Approximate values from a learned model for materials that may not exist:

Calculations on RbK2Li9Bi4 [P4/mmm] with ML-r²SCAN+rVV10, quasi-harmonic to first order yield an αV/3 at 300 K (r2SCAN) of 33.8 10⁻⁶/K.
Calculations on the (111) facet of TiZnAl2 [P4/mmm] with ML-r²SCAN yield a γ_surf of 1.67 J/m^2.
Calculations on the (112) facet of Ni3Pd4Au [P4/mmm] with ML-r²SCAN yield a work function Φ of 4.85 eV.
Calculations on a-Hf0.47La0.3Si0.23O1.85 with ML-r²SCAN+rVV10 (remark: a learned potential made the glass) yield a formation energy of -3.59 eV per atom.
Calculations on a dilute Ga impurity in Sn [I41/amd] with ML-r²SCAN yield an enthalpy of dissolution of the solute from its elemental form of 0.26 eV.
Calculations on interstitial Ba diffusion in Ba2Ta6O15(TeO3)2 [C2/m] (ion charge: 2, path: the easiest) with ML-r²SCAN on a learned potential's paths yield a migration energy barrier of 4.36 eV.
With ML-r²SCAN+rVV10, we obtain for a-Sr0.61Ba0.39O (remark: a learned potential made the glass) a Young's modulus of 42.5 GPa.
With ML-r²SCAN+rVV10 with HSE06 band edges, we obtain for Cmcm Ta3N5(110) grown on Fm-3m Ar(100) a ΔEv (Ta3N5 relative to Ar) of 5.24 eV.
With ML-HSE, we obtain for the O self-interstitial (O_i) in C7H8MnO7 [P3221] (remark: further charges may be stable) a charge-state transition level (0/-) referenced to the VBM of 1.98 eV.
With ML-r²SCAN+D4, we obtain for the (001) surface of TiS5 [Cmcm] a γ_surf of 0.15 J/m^2.
With ML-r²SCAN, we obtain for ZrRh3Au2 [R3m] an intraband plasma energy at the r2SCAN level of 4.04 eV.
Calculations on Ti2Pd2GaBi [I-42d] with ML-r²SCAN yield a static relative permittivity of 29.0.
Calculations on Si0.46875Ge0.53125/Si0.78125Ge0.1875Sn0.03125 on Ge(110) with ML-HSE06+SOC (remark: this method failed a lab check) yield a ΔEv (Si0.46875Ge0.53125 relative to Si0.78125Ge0.1875Sn0.03125) of 0.14 eV.
Calculations on P41212 MgAs4(100) grown on Pm-3m SrTiO3(110) with ML-r²SCAN+rVV10 with HSE06 band edges yield a ΔEv (MgAs4 relative to SrTiO3) of 2.62 eV.
With ML-r²SCAN+U, we obtain for MgCrO4 [P21/c] a formation energy of -2.16 eV per atom.
With ML-r²SCAN, we obtain for a-HfO2 with a Pd3Mo metal gate, with 7 interfacial O atoms per nm² (remark: a learned potential made the glass) a work of separation W_sep without relaxation of 2.54 J/m^2.